# Machine-learning estimates for possibly hypothetical materials

YxBi1−xLuO3 (x = 0.5)/CaxPb1−xHfO3 (x = 0.5) grown on LaScO3(001) / an ML model of a dielectric-dependent hybrid + spin-orbit coupling (remark: this method failed a lab check) / hole barrier from the first layer into the second: 0.07 eV
Mo5VTa4 (space group P4/mmm), (001) facet / ML-DFT (r2SCAN) / surface energy: 3.14 J/m2
ZnO–HfO2–In2O3 glass (52.3 mol% ZnO, 34.1 mol% HfO2, 13.6 mol% In2O3) / ML-r2SCAN+rVV10 (remark: a learned potential made the glass) / formation energy: -2.38 eV/atom
YMg (111)/magnesium germanide (111) junction / ML-r2SCAN+rVV10 (remark: this method failed a lab check) / work of separation: 1.69 J/m²
Nb0.7Hf0.3O2.35 on a gallium arsenide substrate / ML-r2SCAN with hybrid band edges (remark: a learned potential made the glass; this method failed a lab check) / electron barrier: 0.78 eV
SnAgTi2 (space group I4/mmm) / ML-DFT (r2SCAN) / shear modulus: 54 GPa
RhBi2NaO6 (space group R3), Va_Na migration, ion charge: 2, path: the easiest / ML-r2SCAN on a learned potential's paths / migration barrier: 1.47 eV
CdNiPd3Pt (space group P42/mmc), (211) surface / ML-DFT (r2SCAN) / work function: 4.71 eV
Ti4SP2 (space group Pbam) / ML-DFT (r2SCAN) / plasma frequency: 2.48 eV
HfCa4O3 (space group Amm2) / ML-r2SCAN+U / plasma frequency: 2.00 eV
W21RuFe7V15 (space group Pmn2_1) / ML-r2SCAN, from the Fermi surface / mean plasma frequency: 3.36 eV
Ta3VC4 (space group R-3m) / ML-DFT (r2SCAN) / estimated band gap: 0.00 eV
YScPt (space group C2/m) / ML-DFT (r2SCAN) / bulk modulus: 83 GPa
ZrCa11Ba15Te24S4 (space group P-1), at 300 K / ML-r2SCAN+rVV10 / isotopically pure lattice thermal conductivity: 1.53 W/(m K)
CrCa3N3 (space group Cmcm) / ML-DFT (r2SCAN) / mean electron mass: 1.27 m_e
BiLiBaSe3 (space group P2_1/m) / ML-r2SCAN and r2SCAN+rVV10 / electronic permittivity: 7.27
Fe3NbAs2 (space group P4/mmm), (103) facet / an ML model of the study of adsorption in HSE06 (starting from r2SCAN's structures) / adsorption energy of F by HSE06: -1.40 eV
Ho2Te5O13 (space group P-1), O migration by the interstitial mechanism, path: the easiest / ML-r2SCAN on a learned potential's paths / migration barrier: 0.96 eV
Sc4TiTaZn4C10 (space group P1) / ML-DFT (r2SCAN) / energy of formation: -0.36 eV/atom
amorphous B65Ti35 oxide / ML-r2SCAN+rVV10 (remark: a learned potential made the glass) / formation energy: -2.78 eV/atom
Ti4Tb3Ge4 (space group Immm), (121) facet / ML-RPBE / adsorption energy of O by RPBE: -3.05 eV
tungsten carbide (10-11)/indium monoselenide (0001) (P-6m2) stack / ML-r2SCAN+rVV10 with HSE06 band edges (remark: this method failed a lab check) / electron barrier: 0.37 eV
gallium arsenide (110)/zinc aluminum selenide (100) heterostructure / ML-r2SCAN+rVV10 with HSE06 band edges / valence offset (film less substrate): 1.53 eV
barium carbonate (100)/zinc silicon arsenide (101) heterostructure / ML-r2SCAN+rVV10 with HSE06 band edges / valence offset (film less substrate): -2.79 eV
NbVTe2I6O2F8 (space group Pm) / ML-DFT (r2SCAN) / energy of formation: -1.85 eV/atom
Sn2Pd8S (space group C2/m) / ML-DFT (r2SCAN) / estimated band gap: 0.00 eV
ScPt (110)/aluminum nitride (0001)B junction, lattice match 2 / ML-r2SCAN+rVV10 (remark: this method failed a lab check) / work of separation: 2.89 J/m²
LiGeSbSe3 (space group P1), Va_Ge^{0}, Ge-rich / ML-r2SCAN+rVV10 / defect formation energy: 0.73 eV
1L-InSe on an AuIn2 (111) electrode / ML-r2SCAN+rVV10 / unrelaxed work of separation: 0.34 J/m²
Lu2MgTe4 (space group Fd-3m) / ML-DFT (r2SCAN) / mean electron mass: 0.33 m_e
Pb2Ca3O7 (space group Cmcm) / ML-PBE0 (remark: without LO-TO splitting) / top optical phonon: 646 cm-1
AgZr(BO3)2 (space group C2/c) / ML-DFT (r2SCAN) / shear modulus: 54 GPa